In place of calculations or measurements, all entries below give a machine-learned model's estimate of what the named method would yield. Some random noise has been added.

If you need the segregation energy (minimum dopant energy over interface sites minus its energy within the semiconductor) for an interstitial Ta atom at the Si(001) face beneath a layer of Ta2Si (remark: an idealized interface), estimated r2SCAN gives -2.2 eV.
For a system consisting of the Sc interstitial at the interface of YPd3 on Ge(001) (remark: an idealized interface), the estimated r2SCAN interfacial segregation energy (energy at the preferred interface site, taking the semiconductor interior as zero) is about -1.19 eV.
Within the estimated r2SCAN approximation, the energy of segregation (dopant at the optimal interface site minus dopant in the semiconductor) for an interstitial Cl atom at the boundary between SiGe(001) and a film of LaPd3 (remark: an idealized interface) takes the value -3.75 eV.
Applied to Be on the Ge sublattice at the junction of PtSi and Ge(110) (remark: an idealized interface), estimated r2SCAN gives the interfacial dopant segregation energy as about -0.7 eV.
For the interface segregation energy (lowest-energy interface site minus semiconductor bulk site) for the In-on-Si substitution at the buried interface of Rh2Sn-covered Si(111) (remark: an idealized interface), the estimated r2SCAN value is about -1.45 eV.
Applied to a single Sb atom replacing Ge placed at the HfRh-on-Ge(001) interface (remark: an idealized interface), estimated r2SCAN gives the segregation energy (best interface site versus semiconductor bulk, negative values favour pile-up) as about -1.2 eV.
Here the segregation energy per atom (most stable interface position minus a position inside the semiconductor) for Au2Ga on Si(001) with one Zr atom in an interstitial position at the interface (remark: an idealized interface) is given by estimated r2SCAN as -2.78 eV.
At the estimated r2SCAN level, the best-site segregation energy for one Bi atom in place of a host Ge atom at the interface that Ge(111) forms with Sn (white tin) (remark: an idealized interface) is -1.4 eV.
Estimated r2SCAN predicts the interfacial segregation energy for Bi substituting for Si where W (bcc) meets Si(111) (remark: an idealized interface) to be -0.6 eV.
Q: What is the estimated r2SCAN dopant segregation energy (best interface site relative to the semiconductor interior, negative if the interface is preferred) for one Al atom in an interstitial position at the buried interface of MoIr3-covered SiGe(001) (remark: an idealized interface)? A: -4.0 eV.
[estimated r2SCAN] The interface segregation energy for the Zn_Ge substitutional defect sitting between the La5Si3 (relaxed from COD 1531377) film and the Ge(001) surface (remark: an idealized interface) is about -1.4 eV.
The estimated r2SCAN prediction for the segregation energy (energy change on moving the dopant from inside the semiconductor to its most stable interface site) of an extra vanadium atom between lattice sites at the interface between amorphous Dy2O3 and SiGe(001) (remark: an idealized interface; a learned potential made the glass) is -5.9 eV.
Estimated r2SCAN predicts the interfacial dopant segregation energy for a single Ti interstitial in the interfacial region of In (body-centred tetragonal)/Si(110) (remark: an idealized interface) to be about -1.5 eV.
The estimated r2SCAN value of the energy of segregation (dopant at the optimal interface site minus dopant in the semiconductor) for substitutional B at the SiGe(001) face beneath a layer of CaSi (remark: an idealized interface) is -0.14 eV.
The estimated r2SCAN result for the energy of segregation (dopant at the optimal interface site minus dopant in the semiconductor) of an extra Nb atom between lattice sites at the interface of Sr on Ge(001) (remark: an idealized interface) is -1.9 eV.
Checked the estimated r2SCAN interface segregation energy (referenced to the dopant inside the semiconductor, negative if the best interface site attracts it) for a single Pd interstitial at the junction of W (bcc) and Ge(111) (remark: an idealized interface) and got -1.60 eV.
Using estimated r2SCAN, we find that the best-site segregation energy for substitutional Be on the Ge site located at the Ge(111)/ScPd boundary (remark: an idealized interface) is about -1.1 eV.
